Machine-learning estimates, not calculations

1. monoclinic HfO2, In_Hf-V_Hf pair in the -5 charge state: ML-HSE06 energy barrier for diffusion (excluding formation) 2.4 eV